Machine-learned estimates follow: all values approximate what the named method would give, and none is a calculation or measurement. Some random noise has been added.

The table lists the estimated HSE06 association energy (energy released on pairing, with all species neutral) for interstitial W adjacent to Zr substituting for Si in SiGe as about 0.9 eV.
With exchange and correlation described by estimated HSE06, the interstitial binding energy (relative to the existing neutral cluster and a distant neutral interstitial, positive if bound) for Si containing interstitial B attached to the B2V complex is 5.47 eV.
Next is the B interstitial bound to the vacancy-centred Al3V cluster in silicon, where estimated HSE06 puts the attachment energy (one extra neutral interstitial joining a neutral cluster, positive if bound) at 4.6 eV.
In the estimated HSE06 description of the B-on-Ge substitution and interstitial Li in adjacent positions in the germanium lattice (remark: all defects neutral), the defect-pair binding energy is about 0.8 eV.
The predicted interstitial trapping energy (energy before capture minus energy after, neutral charge states throughout) for Ru at an interstitial site bound to a vacant site bordered by four B in substitutional positions in germanium, using estimated HSE06, is about 3.8 eV.
System: the nearest-neighbour pair of substitutional Ni on the Ge site and substitutional Au on the Si site in SiGe, ordered as zinc blende (the real alloy is random) (remark: all defects neutral); functional: estimated HSE06; pairwise binding energy: 0.5 eV.
Checked the estimated HSE06 defect-defect binding energy for a single vacancy in Ge after capturing an interstitial Cr atom (remark: all defects neutral) and got 3.04 eV.
The estimated HSE06 data give the overall binding energy for the N2SeV cluster in silicon (remark: all defects neutral) as 7.5 eV.
For reference, the estimated HSE06 binding energy (separated minus paired, all defects neutral) for the nearest-neighbour configuration of the F_Si substitutional defect and substitutional Co on the Si site in SiGe is 1.2 eV.
The estimated HSE06 defect-pair binding energy (all species neutral, positive for attraction) for one F atom in place of a host Si atom and the S-on-Ge substitution on neighbouring sites in SiGe, ordered as zinc blende (the real alloy is random) is 2.4 eV.
Density functional theory with estimated HSE06 puts the complex binding energy (sum of the two neutral formation energies minus that of the neutral pair) for Ru substituting for Ge immediately neighbouring Y substituting for Ge in germanium at 1.7 eV.
System: an extra W atom between lattice sites and interstitial Ag on neighbouring sites in germanium (remark: all defects neutral); functional: estimated HSE06; binding energy: 0.85 eV.
Here the neutral binding energy (referenced to the two isolated neutral defects, positive if pairing is favoured) for W on a host lattice site and Zn substituting for Ge on neighbouring sites in Ge (Fd-3m) is given by estimated HSE06 as 0.1 eV.
Estimated HSE06 predicts the total vacancy-dopant binding energy for the Se2AlV complex in Si (Fd-3m) (remark: all defects neutral) to be 6.33 eV.
The estimated HSE06 result for the attachment energy (one extra neutral interstitial joining a neutral cluster, positive if bound) of interstitial Na trapped by a complex of one vacancy and four N on adjoining lattice sites in Ge is about 3.14 eV.
